formula & space group & method & mean linear thermal expansion coefficient at room temperature from r2SCAN [ppm/°C] \\
\hline
triclinic Y$_{4}$MnAl$_{9}$Ir$_{2}$Rh$_{2}$ & P1, no. 1 & ML-r2SCAN, quasi-harmonic to first order & 9.2 \\
tetragonal MnGeO$_{4}$ & I4$_{1}$/a, no. 88 & ML-r2SCAN, quasi-harmonic to first order & 5.8 \\